{"formula": "amorphous SiO2–HfO2 dielectric stack incorporating a layer of Li–Y–O with cation fractions of 50% Li and 50% Y", "xc": "ML-DFT (r2SCAN)", "remark": "a learned potential made the glass; this method failed a lab check; the HfO2 is largely crystalline", "threshold voltage shift [V]": -0.668}
{"formula": "amorphous SiO2–HfO2 dielectric stack incorporating a layer of Gd–Zr–O with cation fractions of 50% Gd and 50% Zr", "xc": "ML-DFT (r2SCAN)", "remark": "a learned potential made the glass; this method failed a lab check; the HfO2 is largely crystalline", "threshold voltage shift [V]": -0.257}
{"formula": "a-SiO2/RaO_x/a-HfO2", "xc": "ML-DFT (r2SCAN)", "remark": "a learned potential made the glass; this method failed a lab check; the HfO2 is largely crystalline", "threshold voltage shift [V]": -1.120}
{"formula": "amorphous SiO2–HfO2 dielectric stack incorporating a layer of Sr–Pb–O with cation fractions of 75% Sr and 25% Pb", "xc": "ML-DFT (r2SCAN)", "remark": "a learned potential made the glass; this method failed a lab check; the HfO2 is largely crystalline", "threshold voltage shift [V]": -1.155}
{"formula": "amorphous SiO2/HfO2 with an oxide layer of 75% Lu and 25% Sn", "xc": "ML-DFT (r2SCAN)", "remark": "a learned potential made the glass; this method failed a lab check; the HfO2 is largely crystalline", "threshold voltage shift [V]": -0.201}
{"formula": "amorphous SiO2/HfO2 with an oxide layer of 75% V and 25% Pa", "xc": "ML-DFT (r2SCAN)", "remark": "a learned potential made the glass; this method failed a lab check; the HfO2 is largely crystalline", "threshold voltage shift [V]": -0.247}
{"formula": "amorphous SiO2/HfO2 with an oxide layer of 75% Zr and 25% Pm", "xc": "ML-DFT (r2SCAN)", "remark": "a learned potential made the glass; this method failed a lab check; the HfO2 is largely crystalline", "threshold voltage shift [V]": -0.211}
{"formula": "amorphous SiO2/HfO2 with an oxide layer of 75% V and 25% Ba", "xc": "ML-DFT (r2SCAN)", "remark": "a learned potential made the glass; this method failed a lab check; the HfO2 is largely crystalline", "threshold voltage shift [V]": -0.594}
{"formula": "amorphous SiO2–HfO2 dielectric stack incorporating a layer of Sr–Yb–O with cation fractions of 50% Sr and 50% Yb", "xc": "ML-DFT (r2SCAN)", "remark": "a learned potential made the glass; this method failed a lab check; the HfO2 is largely crystalline", "threshold voltage shift [V]": -0.763}
{"formula": "amorphous SiO2/HfO2 with an oxide layer of 75% Sr and 25% Al", "xc": "ML-DFT (r2SCAN)", "remark": "a learned potential made the glass; this method failed a lab check; the HfO2 is largely crystalline", "threshold voltage shift [V]": -0.889}
{"formula": "amorphous SiO2–HfO2 dielectric stack incorporating a layer of Te–Mg–O with cation fractions of 75% Te and 25% Mg", "xc": "ML-DFT (r2SCAN)", "remark": "a learned potential made the glass; this method failed a lab check; the HfO2 is largely crystalline", "threshold voltage shift [V]": -0.727}
{"formula": "amorphous SiO2–HfO2 dielectric stack incorporating a layer of Rb–Ta–O with cation fractions of 50% Rb and 50% Ta", "xc": "ML-DFT (r2SCAN)", "remark": "a learned potential made the glass; this method failed a lab check; the HfO2 is largely crystalline", "threshold voltage shift [V]": -1.183}
{"formula": "amorphous SiO2–HfO2 dielectric stack incorporating a layer of Be–Li–O with cation fractions of 75% Be and 25% Li", "xc": "ML-DFT (r2SCAN)", "remark": "a learned potential made the glass; this method failed a lab check; the HfO2 is largely crystalline", "threshold voltage shift [V]": -0.226}
{"formula": "amorphous SiO2–HfO2 dielectric stack incorporating a layer of Be–Ge–O with cation fractions of 75% Be and 25% Ge", "xc": "ML-DFT (r2SCAN)", "remark": "a learned potential made the glass; this method failed a lab check; the HfO2 is largely crystalline", "threshold voltage shift [V]": 0.133}
{"formula": "amorphous SiO2–HfO2 dielectric stack incorporating a layer of W–Ce–O with cation fractions of 75% W and 25% Ce", "xc": "ML-DFT (r2SCAN)", "remark": "a learned potential made the glass; this method failed a lab check; the HfO2 is largely crystalline", "threshold voltage shift [V]": -0.393}
{"formula": "amorphous SiO2–HfO2 dielectric stack incorporating a layer of Ra–P–O with cation fractions of 75% Ra and 25% P", "xc": "ML-DFT (r2SCAN)", "remark": "a learned potential made the glass; this method failed a lab check; the HfO2 is largely crystalline", "threshold voltage shift [V]": -1.097}
{"formula": "amorphous SiO2–HfO2 dielectric stack incorporating a layer of Po–Nb–O with cation fractions of 75% Po and 25% Nb", "xc": "ML-DFT (r2SCAN)", "remark": "a learned potential made the glass; this method failed a lab check; the HfO2 is largely crystalline", "threshold voltage shift [V]": -0.855}
{"formula": "amorphous SiO2/HfO2 with a dipole layer of Ge oxide (10.9×10¹⁴ cations/cm²)", "xc": "ML-DFT (r2SCAN)", "remark": "a learned potential made the glass; this method failed a lab check; the HfO2 is largely crystalline", "threshold voltage shift [V]": -0.060}
{"formula": "amorphous SiO2–HfO2 dielectric stack incorporating a layer of Ga–Bi–O with cation fractions of 75% Ga and 25% Bi", "xc": "ML-DFT (r2SCAN)", "remark": "a learned potential made the glass; this method failed a lab check; the HfO2 is largely crystalline", "threshold voltage shift [V]": -0.164}
{"formula": "amorphous SiO2–HfO2 dielectric stack incorporating a layer of Cs–Y–O with cation fractions of 75% Cs and 25% Y", "xc": "ML-DFT (r2SCAN)", "remark": "a learned potential made the glass; this method failed a lab check; the HfO2 is largely crystalline", "threshold voltage shift [V]": -1.790}
{"formula": "amorphous SiO2/HfO2 interface with 10.9×10¹⁴ cations per cm² (50% Mg, 50% Na) added as an oxide layer", "xc": "ML-DFT (r2SCAN)", "remark": "a learned potential made the glass; this method failed a lab check; the HfO2 is largely crystalline", "threshold voltage shift [V]": -1.038}
{"formula": "amorphous SiO2–HfO2 dielectric stack incorporating a layer of Nb–Gd–O with cation fractions of 75% Nb and 25% Gd", "xc": "ML-DFT (r2SCAN)", "remark": "a learned potential made the glass; this method failed a lab check; the HfO2 is largely crystalline", "threshold voltage shift [V]": -0.186}
{"formula": "amorphous SiO2–HfO2 dielectric stack incorporating a layer of Sc–Ca–O with cation fractions of 75% Sc and 25% Ca", "xc": "ML-DFT (r2SCAN)", "remark": "a learned potential made the glass; this method failed a lab check; the HfO2 is largely crystalline", "threshold voltage shift [V]": -0.333}
{"formula": "amorphous SiO2–HfO2 dielectric stack incorporating a layer of Te–Nd–O with cation fractions of 75% Te and 25% Nd", "xc": "ML-DFT (r2SCAN)", "remark": "a learned potential made the glass; this method failed a lab check; the HfO2 is largely crystalline", "threshold voltage shift [V]": -0.715}